Approximate values from a learned model for real and hypothetical materials:

Crystal & Theory & Interface dipole [eV] \\
\hline
P$\bar{3}$m1 La$_{2}$O$_{3}$(0001)/Fm$\bar{3}$m NdN(100) & ML-r²SCAN+rVV10 & 0.10 \\
Fm$\bar{3}$m PbTe(110)/F$\bar{4}$3m ZnTe(110) & ML-r²SCAN+rVV10 & -0.49 \\
Pmc21 AlInN2(100) [wurtzite (11-20)] on P21/m HfSe3(001) & ML-r²SCAN+rVV10 & 0.28 \\
Pnma Sb$_{2}$S$_{3}$(101)/Fm$\bar{3}$m Li$_{2}$O(111) & ML-r²SCAN+rVV10 & 0.75 \\